Crystal & Space group & System & Theory & Remark & Result \\
\hline
Ga$_2$CoS$_4$ & R$\bar{3}$m, #166 & - & ML-r2SCAN+rVV10 & - & electron band mass 3.5 m0 \\
Ge$_5$Te$_2$O$_8$(100) surface & I$\bar{4}$, #82 & - & ML-r²SCAN & - & ionization energy 6.16 eV \\
Ba$_2$GeO$_4$ & P2$_1$/m, #11 & neutral $\mathrm{V_{Ge}}$ defect, Ge-rich growth conditions & ML-r²SCAN & - & formation energy E$_f$ 8.79 eV \\
fcc Ac(100) on cubic GaSb(110) & - & - & ML-r2SCAN+rVV10 with HSE06 band edges & this method failed a lab check & barrier height Φ$_{Bn}$ 0.49 eV \\
orthorhombic Ta$_3$N$_5$(110) with a tetragonal Pb$_2$ZrTiO$_6$(110) [perovskite (100)] overlayer & - & - & ML-r2SCAN+rVV10 & this method failed a lab check & ideal work of separation 1.90 J/m² \\
amorphous La1O0.33As0.78 on 4H-SiC & - & - & ML-r2SCAN with hybrid band edges & a learned potential made the glass; this method failed a lab check & electron barrier height -0.20 eV \\
NaLaGeS2F3 & P1 & - & ML-r2SCAN+rVV10 & - & valence-band hole effective mass 2.11 m0 \\
TlKTe(101) surface & Pnma, #62 & - & ML-r2SCAN+rVV10 & - & surface energy γ 0.28 J/m² \\